Read every value below as a machine-learned estimate of what the stated method would give, not as a calculation or measurement. Some random noise has been added.

Using estimated HSE06, we find that the Eb (neutral pair from neutral constituents, energy released on pairing) for P on Hf's site next to interstitial Ta in HfZrO4 (Pc, an ordered alloy) is 3.91 eV.
According to estimated HSE06, the defect-defect binding energy for Cl occupying one S site directly beside the N_S substitutional defect in monolayer WS₂ (remark: all defects neutral) equals about 2.54 eV.
In this work, the association energy for neutral defects (isolated defects minus complex) for Sc at an interstitial site neighboring substitutional Na on the W site in 2H-tungsten(IV) selenide at the estimated HSE06 level is about 4.2 eV.
The work of separation (relaxed separated slabs minus the joined interface, per unit area, with the impurity on its preferred side) obtained with estimated r2SCAN for the Ir(111)/CaSnO₃(001) junction incorporating 3.4e14 S atoms per square centimetre (remark: not checked against measurements) is 0.1 J/m2.
Estimated HSE06 association energy (neutral pair from neutral constituents, positive means attraction) for the Ni(Si)-Feᵢ associate in zinc-blende SiGe (F4̄3m, no. 216, alloy in an ordered configuration): about 1.8 eV.
The table lists the estimated HSE06 E_bind for neutral defects (energy released on pairing) for Si on Ge's site next to interstitial Pt in diamond-cubic Ge (Fd-3m) as 0.4 eV.
The estimated r2SCAN prediction for the interface segregation energy of interstitial Pd at the interface that Ge(001) forms with Ta (remark: an idealized interface) is -2.30 eV.
Estimated HSE06 puts the trapping energy (energy released when the neutral cluster binds one more neutral interstitial) for a single Ge4V defect in Si after capturing interstitial B at 6.8 eV.
The table lists the estimated HSE06 binding energy (positive if they attract) (between neutral defects) for the (Mn_Ge–O_Si) defect complex in zincblende SiGe (F-43m, cubic, ordered alloy structure) as 2.1 eV.
Within estimated r2SCAN, the relaxed film-substrate work of separation for NiAl(110) bonded to Ta₂C(011̄1) with 1.1e15 N atoms per square centimetre in between (remark: not checked against measurements) comes to about 1.9 J/m2.
For a pair made of the Sc interstitial and the Mo interstitial (Sc_i–Mo_i) in cubic boron monoarsenide (No. 216), the estimated HSE06 binding energy Eb (energy released on pairing) for neutral pair from neutral constituents is 1.6 eV.
Estimated r2SCAN segregation energy (dopant energy at the best interface site minus that inside the semiconductor) for the Te-on-Si substitution at the boundary between SiGe(110) and a film of Mn₅Ge₃ (Mn5Si3 type) (remark: an idealized interface): -2.5 eV.
In this work, the interfacial segregation energy for H at an interstitial site at the interface between Zr₅Si₃ and Ge(110) (remark: an idealized interface) at the estimated r2SCAN level is -1.97 eV.
If estimated HSE06 is used for the iron-germanium pair (Fe_{Y}–Ge_{Y}) in cubic Y₂O₃ (Ia3̄), the resulting pairing energy for neutral defects (positive if bound) is 1.1 eV.
